Properties predicted by machine learning for known or invented materials (not calculations).

We ran ML-r2SCAN+rVV10 and r2SCAN on Rb2Ba3Cu2Sb2Se10 (space group C2/m) and found that its electron polaron binding is 36 meV.
When Lu3TlHg2Se3Br8 (space group I4/mcm) is calculated with ML-r2SCAN+rVV10 and r2SCAN, the electron polaron binding is 54 meV.
We ran ML-r2SCAN+rVV10 and r2SCAN on BaIn2Se2S2 (space group Cccm) and found that its electron polaron binding is 28 meV.
When CsNaLiSb (space group P21/m) is calculated with ML-r2SCAN+rVV10 and r2SCAN, the electron polaron binding is 13 meV.
We ran ML-r2SCAN meta-GGA on Cd4MgS5 (space group R3m) and found that its electron polaron binding is 24 meV.
We ran ML-r2SCAN meta-GGA on In2WO6 (space group P42/mnm) and found that its electron polaron binding is 145 meV.
We ran ML-r2SCAN meta-GGA on Si7GeC8 (space group Ibam) and found that its electron polaron binding is 41 meV.
When ordered Zr0.75Ti0.25O2 (space group P32) is calculated with ML-r2SCAN meta-GGA, the electron polaron binding is 372 meV.
When Tl3SbTe4 (space group P-1) is calculated with ML-r2SCAN+rVV10 and r2SCAN, the electron polaron binding is 7 meV.
We ran ML-r2SCAN meta-GGA on Cu2Mn3Te4 (space group Pna21) and found that its electron polaron binding is 20 meV.
We ran ML-r2SCAN+rVV10 and r2SCAN on Mg6Te3S2O (space group Fdd2) and found that its electron polaron binding is 33 meV.
When Te2H6C2Br3Cl3 (space group P21/c) is calculated with ML-r2SCAN+rVV10 and r2SCAN, the electron polaron binding is 68 meV.
When AgTa2O6 (space group C2/m) is calculated with ML-r2SCAN meta-GGA, the electron polaron binding is 110 meV.
We ran ML-r2SCAN meta-GGA on Ho2Pt2O7 (space group Fd-3m) and found that its electron polaron binding is 73 meV.
When Ag2WO4 (space group Fd-3m) is calculated with ML-r2SCAN meta-GGA, the electron polaron binding is 72 meV.
When Te4Mo2W3Se7 (space group Cm) is calculated with ML-r2SCAN+rVV10 and r2SCAN, the electron polaron binding is 2 meV.
When Nb2TlInO8 (space group P21) is calculated with ML-r2SCAN meta-GGA, the electron polaron binding is 144 meV.
When CsScHgSe3 (space group Cmcm) is calculated with ML-r2SCAN+rVV10 and r2SCAN, the electron polaron binding is 42 meV.
We ran ML-r2SCAN+rVV10 and r2SCAN on Al2Se2O (space group Imm2) and found that its electron polaron binding is 46 meV.
We ran ML-r2SCAN meta-GGA on Ba2VO3N (space group C2/c) and found that its electron polaron binding is 196 meV.
When Ba3Ga4O9 (space group P-1) is calculated with ML-r2SCAN meta-GGA, the electron polaron binding is 111 meV.
When CaAl2ThO6 (space group C2/m) is calculated with ML-r2SCAN meta-GGA, the electron polaron binding is 258 meV.
When Y2Lu4Pt6S21 (space group P21/m) is calculated with ML-r2SCAN meta-GGA, the electron polaron binding is 27 meV.
We ran ML-r2SCAN meta-GGA on LaBi3Rh4O12 (space group P-42m) and found that its electron polaron binding is 56 meV.
When AgCdAlTe3 (space group Cm) is calculated with ML-r2SCAN+rVV10 and r2SCAN, the electron polaron binding is 5 meV.
We ran ML-r2SCAN meta-GGA on B2O2 (space group C2/m) and found that its electron polaron binding is 165 meV.
When CrO3 (space group Pc) is calculated with ML-r2SCAN+rVV10 and r2SCAN, the electron polaron binding is 192 meV.
We ran ML-r2SCAN meta-GGA on TlAcO2 (space group R-3m) and found that its electron polaron binding is 86 meV.
When Sr3HfTiAl2O10 (space group C2/m) is calculated with ML-r2SCAN meta-GGA, the electron polaron binding is 279 meV.
When La3Zn2Br9Cl4 (space group Cmm2) is calculated with ML-r2SCAN+rVV10 and r2SCAN, the electron polaron binding is 174 meV.
When Ba2Ag2TeSeF2 (space group P4mm) is calculated with ML-r2SCAN meta-GGA, the electron polaron binding is 39 meV.
When KCo2Cr3S8 (space group C2/m) is calculated with ML-r2SCAN meta-GGA, the electron polaron binding is 33 meV.